The numbers that follow are not calculations or measurements: all are machine-learned estimates of what the specified method would give. Some random noise has been added.

ML-predicted r2SCAN | Sn at a site normally held by Si in the interfacial region of K/SiGe(110) (remark: an idealized interface) | minimum segregation energy (interface minus semiconductor interior, at the most favourable site) | -0.6 eV
ML-predicted r2SCAN | interstitial vanadium sitting between the BaGe film and the Si(111) surface (remark: an idealized interface) | minimum segregation energy (interface minus semiconductor interior, at the most favourable site) | -1.7 eV
ML-predicted r2SCAN+rVV10 puts the interfacial work of separation for the Ni(001)-on-polar orthorhombic hafnia-type ZrO2(100) interface carrying 1.4e15 atoms/cm² of H (remark: this method failed a lab check: a work of adhesion's change between two substrates) at about 0.8 J m⁻².
The ML-predicted HSE06 data give the binding energy (positive = bound) for neutral pair from neutral constituents for the (Mn_Si–W_Si) defect complex in diamond cubic Si (Fd-3m) as 2.0 eV.
Turning to an interstitial Cu atom complexed with a P dopant on an O site in anatase (TiO2), the ML-predicted HSE06 binding energy Eb (neutral pair from neutral constituents, > 0 is attractive) amounts to about 2.1 eV.
Property: E_bind (positive means attraction) for neutral pair from neutral constituents; system: a defect pair of a sodium-on-germanium substitution and interstitial hydrogen in zincblende SiGe (ordered alloy); ML-predicted HSE06 value: 2.70 eV.
Within the ML-predicted HSE06 approximation, the vacancy-dopant cluster binding energy (amount by which the neutral cluster lies below all its isolated neutral parts) for a vacancy decorated with one Al and three Si on adjacent substitutional sites in diamond-cubic Ge (Fd-3m) takes the value 1.44 eV.
Our ML-predicted r2SCAN estimate of the interface segregation energy (referenced to the dopant inside the semiconductor, negative if the best interface site attracts it) for a substitutional Mg atom at an interface site in the Ni3Ge/SiGe(001) stack (remark: an idealized interface) is -1.4 eV.
The ML-predicted HSE06 data give the incremental binding energy (separate cluster and interstitial minus the combined complex, all neutral) for a single Zr interstitial added to the vacancy-dopant cluster As3V in α-germanium as 2.05 eV.
In this work, the pairing energy (isolated defects minus complex) for neutral defects for Se on Si's site next to Sn on Si's site in diamond cubic Si (Fd-3m) at the ML-predicted HSE06 level is about 0.7 eV.
If you need the capture energy (drop in energy on adding one neutral interstitial to the neutral cluster) for Si (silicon) containing one Mo atom in an interstitial position attached to a vacancy decorated with three Zn on adjacent substitutional sites, ML-predicted HSE06 gives 2.1 eV.
At the ML-predicted HSE06 level, the binding energy Eb (neutral defects, > 0 is attractive) for a pair made of a substitutional Sb impurity at the O site and a W interstitial defect in corundum (Al2O3) is 5.13 eV.
Modelling a Mn–O defect pair (Mn_i–O_i) in rutile tin dioxide (P42/mnm, No. 136) with ML-predicted HSE06, one finds that the binding energy of the complex (neutral pair from neutral constituents, > 0 is attractive) is 2.1 eV.
The attachment energy (one extra neutral interstitial joining a neutral cluster, positive if bound) that ML-predicted HSE06 assigns to an extra Pd atom between lattice sites added to a vacancy with three Sn on neighbouring lattice sites in Ge is 2.34 eV.
System: tetragonal zirconia-type HfO2(001) coated with Rh(111), with B at a coverage of 3/4 ML at the boundary (remark: this method failed a lab check: a work of adhesion's change between two substrates); functional: ML-predicted r2SCAN+rVV10; relaxed film-substrate work of separation: 2.2 J m⁻².
The ML-predicted HSE06 data give the binding energy (positive if they attract) (between neutral defects) for an yttrium–selenium defect pair (Y_Ge–Se_Ge) in α-germanium as 2.54 eV.
